Estimates, from a fitted model

For each compound: ML-estimated ε_∞; ML-estimated coefficient of thermal conductivity [W m⁻¹ K⁻¹]; ML-estimated highest phonon frequency [wavenumbers]
Al₀.₈In₀.₂As = 8.6 12 375
CdSc2O4 = 3.90 7.2 636
Cr₂NiSe₀.₀₈S₃.₉₂ = 13.0 2.3 380
LaSeCl₇ = 3.64 0.73 357
Cu₁.₆₂Ag₀.₁₈Se = 10.8 0.57 239
PdCl₄ = 5.2 3.3 427
Te4Ge2SIn2 = 14.6 0.58 284
Na₃Al₇S₁₂ = 4.09 2.5 513
RbCd₂H₃AuCl₅ = 3.39 0.56 1482
Al₀.₂₈In₀.₀₃₆Sn₀.₀₀₄Ga₀.₆₈N = 4.82 19 755
GeLiO₅V = 3.94 3.4 995
YbMg3F9 = 1.92 3.7 594
Ba2Lu6Ta4O21 = 4.19 1.4 856
RbAlBr₄ [Pnma, no. 62] = 2.67 0.51 391
CrF₆ = 2.68 1.6 854
K₅Si₀.₉₄Sn₀.₀₆As₃ = 5.7 0.8 446